Properties predicted by machine learning for real and hypothetical materials (not calculations).

- amorphous indium silicon scandium oxide (In0.83Si0.11Sc0.06O1.555): ML-r2SCAN+rVV10 (remark: a learned potential made the glass) Young's modulus (Y) 105 GPa
- CuSrCaO3 in C2/m: ML-r2SCAN (remark: without LO-TO splitting) top zone-centre optical mode 575 cm^-1
- a-ITO (Sn:In = 63:37): ML-r2SCAN+rVV10 (remark: a learned potential made the glass) Young's modulus (Y) 121 GPa
- rhombohedral CaGa2As2(11-20) covered by tetragonal NbAs(101): ML-r2SCAN+rVV10 with HSE06 band edges (remark: this method failed a lab check) n-type barrier height 0.74 eV
- MgK2GeTe2Se2 in C2, (100) surface: an ML model of the study of adsorption in HSE06 (starting from r2SCAN+rVV10's structures) HSE06-calculated sulfur adsorption energy ΔE_S 0.38 eV
- NaAcS2O8 in P-1, (010) surface: ML-RPBE DFT (RPBE) adsorption energy for N* 2.78 eV
- ScZn12/AlGaN2(0001) stack: ML-r2SCAN with HSE06 band edges (remark: this method failed a lab check) n-type barrier height 1.83 eV
- monolayer GaTe on Td-MoTe2: ML-r2SCAN+rVV10 with HSE06 band edges (remark: this method failed a lab check) n-type barrier height 1.21 eV